ML estimates for materials that may not exist (not calculations).

- Ti10H18O2 in C2: ML-r²SCAN+rVV10 formation energy -0.76 eV atom⁻¹
- amorphous Zr58Sr34Si8 oxynitride with 47% N: ML-r²SCAN with HSE06's shift (remark: a learned potential made the glass; this method failed a lab check) estimated E<sub>Tauc</sub> 3.22 eV
- B<sub>8</sub>BaO<sub>24</sub>Sn<sub>4</sub>Sr<sub>3</sub> in C2: ML-DFT-r2SCAN average linear thermal expansivity at room temperature 5.4 10⁻⁶/K
- bilayer CrPS4: ML-r²SCAN+rVV10 (remark: this method failed a lab check) work of adhesion 0.254 J/m^2
- (3-1-21) Gd<sub>6</sub>S<sub>12</sub>W surface in R-3: ML-r²SCAN+rVV10 surface energy γ 0.69 J/m^2
- Ba<sub>5</sub>IrZn in C2/c: ML-DFT-r2SCAN formation energy -0.13 eV atom⁻¹
- Cs7Rb2NaAs12O25 in P-1: ML-DFT-r2SCAN formation energy -1.59 eV atom⁻¹
- O<sub>4</sub>SiTi in I-4m2, interstitial Ti diffusion, ion charge: 4, path: the easiest: ML-r²SCAN on a learned potential's paths E<sub>m</sub> 1.95 eV